ML estimates for real and hypothetical materials (not first-principles results).

* P-3m1 MgCl2(0001) on P4/nmm Ba2OTe(001): ML-r2SCAN+rVV10 (remark: this method failed a lab check) work of separation 0.2 J/m²
* cubic CsCl(110)/orthorhombic BaZnF4(010) heterojunction: ML-r2SCAN+rVV10 with HSE06 band edges valence offset (film less substrate) 2.0 eV